Learned estimates of DFT results for known or invented materials (not first-principles results):

We ran ML-r²SCAN on Sn4NiRhCa2 (Amm2, No. 38) and found that its sunlight absorbed by an opaque piece is 45.6 %.

We ran ML-r²SCAN on TiV3Mn4 (P4/mmm) and found that its sunlight absorbed by an opaque piece is 44.4 %.

When Ga6AuPd5 (P2/m, No. 10) is calculated with ML-r²SCAN, the sunlight absorbed by an opaque piece is 28.5 %.

We ran ML-r²SCAN on Lu3BO2 (P-3m1, No. 164) and found that its sunlight absorbed by an opaque piece is 55.1 %.